Rough figures, taken from calculations and perturbed at random

ferroelectric orthorhombic HfO₂, N-for-O substitution adjacent to a Ti-for-Hf substitution (NO–TiHf) by approximate HSE06 => binding energy Eb for (N_O–Ti_Hf) (q = +1) formed from N_O (q = +1) + Ti_Hf (q = 0) (positive = bound) 0.83 eV
monoclinic ZrO₂, Hf-for-Zr substitution adjacent to a La-for-Zr substitution (HfZr–LaZr) by approximate HSE06 (remark: the host may rearrange around Hf_Zr–La_Zr(+1); the host may rearrange around La_Zr(+1)) => binding energy Eb for (Hf_Zr–La_Zr) (q = +1) formed from Hf_Zr (q = 0) + La_Zr (q = +1) (positive = bound) -0.24 eV
4H-SiC, N-for-C substitution adjacent to a vacant C site (NC–VC) by approximate HSE06 => binding energy Eb for (N_C–Va_C) (q = +2) formed from N_C (q = +1) + Va_C (q = +1) (positive = bound) -0.35 eV
ordered Hf₀.₅Zr₀.₅O₂ in Pc, no. 7, Mg-for-Hf substitution adjacent to a W-for-Hf substitution (MgHf–WHf), ordered alloy by approximate HSE06 (remark: some electrons of Mg_Hf–W_Hf(-6) may be the host's own; Mg_Hf–W_Hf(-6) may not be converged; some electrons of W_Hf(-6) may be the host's own; W_Hf(-6) may not be converged; the host may rearrange around W_Hf(-6)) => binding energy Eb for EF at the CBM (positive = bound) -1.34 eV
C-type Y₂O₃, Ca-for-Y substitution adjacent to the H interstitial (Ca_Y–Hᵢ) by approximate HSE06 => binding energy Eb for neutral pair from neutral constituents (positive = bound) 5.33 eV
ZnGaInO₄ in P2/m, no. 10, N-for-O substitution adjacent to a vacant In site (NO–VIn), ordered alloy by approximate HSE06 (remark: the host may rearrange around v_In(0)) => binding energy Eb for (N_O–Va_In) (q = 0) formed from N_O (q = 0) + Va_In (q = 0) (positive = bound) 3.5 eV
zinc-blende GaAs in F-43m, Ga on As's site next to a vacancy of As by approximate HSE06 (remark: Ga_As–v_As can rearrange into a lower defect; v_As can rearrange into a lower defect) => binding energy Eb for (Ga_As–Va_As) (q = +1) formed from Ga_As (q = 0) + Va_As (q = +1) (positive = bound) 0.86 eV
wurtzite AlN in P6₃mc, no. 186, C-for-N substitution adjacent to a Mg-for-Al substitution (CN–MgAl) by approximate HSE06 => binding energy Eb for neutral pair from neutral constituents (positive = bound) 0.83 eV
β-Ga2O3 in C2/m, Li on Ga's site next to S on O's site by approximate HSE06 (remark: Li_Ga–S_O(+6) may not be converged; S_O(+4) may not be converged; the host may rearrange around S_O(+4)) => binding energy Eb for (Li_Ga–S_O) (q = +6) formed from Li_Ga (q = +1) + S_O (q = +4) + h⁺ (positive = bound) 6.29 eV
tetragonal TiSrO₃ in I4/mcm, no. 140, F-for-O substitution adjacent to a Nb-for-Ti substitution (FO–NbTi) by approximate HSE06 (remark: sensitive to the host's soft mode; the perfect host can distort, which the reference lacks) => binding energy Eb for Fermi level at the host's own trapped hole's level (positive = bound) -0.54 eV
alpha-Al2O3 in R-3c, N on O's site next to a vacancy of Al by approximate HSE06 (remark: N_O–v_Al(-4) may not be converged; N_O–v_Al can rearrange into a lower defect; v_Al can rearrange into a lower defect) => binding energy Eb for (N_O–Va_Al) (q = -4) formed from N_O (q = -1) + Va_Al (q = -3) (positive = bound) -0.74 eV
anatase TiO2 in I41/amd, Al on Ti's site next to Mg on Ti's site by approximate HSE06 (remark: the host may rearrange around Al_Ti–Mg_Ti(0)) => binding energy Eb for neutral pair from neutral constituents (positive = bound) 2.18 eV
bixbyite In2O3 in Ia-3, C on O's site next to F on O's site by approximate HSE06 => binding energy Eb for neutral pair from neutral constituents (positive = bound) 0.17 eV
wurtzite GaN in P63mc, Zn on Ga's site next to a vacancy of N by approximate HSE06 => binding energy Eb for (Zn_Ga–Va_N) (q = +2) formed from Zn_Ga (q = -1) + Va_N (q = +3) (positive = bound) 2.2 eV
zinc-blende SiGe in F-43m, B on Ge's site next to P on Ge's site, an ordered alloy by approximate HSE06 => binding energy Eb for EF at midgap (positive = bound) 0.29 eV
zincblende ZnTe, Al-for-Zn substitution adjacent to the H interstitial (Al_Zn–Hᵢ) by approximate HSE06 => binding energy Eb for EF at the CBM (positive = bound) 1.23 eV
low quartz (SiO₂), Mg-for-Si substitution adjacent to the Cu interstitial (Mg_Si–Cuᵢ) by approximate HSE06 (remark: Mg_Si–Cu_i(+1) can rearrange into a lower defect; Mg_Si–Cu_i can rearrange into a lower defect; the host may rearrange around Mg_Si(0)) => binding energy Eb for (Mg_Si–Cuᵢ) (q = +1) formed from Mg_Si (q = 0) + Cuᵢ (q = +1) (positive = bound) 2.93 eV
2H-WS2 in P63/mmc, C on S's site next to C on S's site by approximate HSE06 => binding energy Eb for (C_S–C_S) (q = -2) formed from C_S (q = -1) + C_S (q = -1) (positive = bound) 0.13 eV
Si₂N₂O in Cmc2₁, no. 36, B-for-Si substitution adjacent to a N-on-O antisite defect (BSi–NO) by approximate HSE06 => binding energy Eb for EF at the CBM (positive = bound) -1.17 eV
2H-MoS₂, P-for-S substitution adjacent to a W-for-Mo substitution (PS–WMo) by approximate HSE06 => binding energy Eb for neutral pair from neutral constituents (positive = bound) -0.34 eV
diamond cubic Si in Fd-3m, N on Si's site next to interstitial O by approximate HSE06 => binding energy Eb for (N_Si–Oᵢ) (q = 0) formed from N_Si (q = 0) + Oᵢ (q = 0) (positive = bound) 0.97 eV
2H-WSe2 in P63/mmc, Cl on Se's site next to Cl on Se's site by approximate HSE06 => binding energy Eb for EF at the CBM (positive = bound) 0.53 eV
hexagonal La2O3 in P-3m1, F on O's site next to Zr on La's site by approximate HSE06 (remark: a level of F_O(0) may be missing) => binding energy Eb for (F_O–Zr_La) (q = -1) formed from F_O (q = 0) + Zr_La (q = -1) (positive = bound) 0.56 eV
zinc-blende InP in F-43m, S on P's site next to a vacancy of In by approximate HSE06 (remark: S_P–v_In can rearrange into a lower defect; v_In can rearrange into a lower defect) => binding energy Eb for (S_P–Va_In) (q = 0) formed from S_P (q = +1) + Va_In (q = -1) (positive = bound) 0.87 eV
beta-Si3N4 in P63/m, Hf on Si's site next to P on Si's site by approximate HSE06 => binding energy Eb for (Hf_Si–P_Si) (q = +1) formed from Hf_Si (q = 0) + P_Si (q = +1) (positive = bound) 0.25 eV
rutile SnO2 in P42/mnm, Ga on Sn's site next to Ga on Sn's site by approximate HSE06 => binding energy Eb for (Ga_Sn–Ga_Sn) (q = 0) formed from Ga_Sn (q = 0) + Ga_Sn (q = 0) (positive = bound) 0.1 eV
diamond-cubic Ge in Fd-3m, Si on Ge's site next to a vacancy of Ge by approximate HSE06 => binding energy Eb for (Si_Ge–Va_Ge) (q = -2) formed from Si_Ge (q = 0) + Va_Ge (q = -2) (positive = bound) -0.46 eV
wurtzite ZnO in P6₃mc, no. 186, Al-for-Zn substitution adjacent to a Sn-for-Zn substitution (AlZn–SnZn) by approximate HSE06 => binding energy Eb for (Al_Zn–Sn_Zn) (q = +1) formed from Al_Zn (q = +1) + Sn_Zn (q = +1) + e⁻ (positive = bound) 0 eV
cubic BAs in F4̄3m, no. 216, Si-for-B substitution adjacent to a vacant B site (SiB–VB) by approximate HSE06 => binding energy Eb for (Si_B–Va_B) (q = -1) formed from Si_B (q = +1) + Va_B (q = -2) (positive = bound) 0.99 eV
C in Fd3̄m, no. 227, As at a substitutional site adjacent to Be at a substitutional site (AsC–BeC) by approximate HSE06 => binding energy Eb for neutral pair from neutral constituents (positive = bound) 6.04 eV